formula	symmetry	method	remark	highest zone-center phonon frequency [cm⁻¹]
LuBi$_{2}$O$_{4}$Br	No. 123	ML-r²SCAN	without LO-TO splitting	549